# A fitted model's guesses for real and hypothetical materials (not calculations)

Task: estimate the ML-r2SCAN with hybrid band edges result for Ga0.8Ta0.2O1.7 in contact with ML MoS2 (remark: a learned potential made the glass; this method failed a lab check).
Answer: electron barrier 0.8 eV

Q: What does ML-r2SCAN with hybrid band edges give for La0.9Ba0.1O1.45 in contact with ML WS2 (remark: a learned potential made the glass; this method failed a lab check)?
A: The electron barrier is 3.4 eV.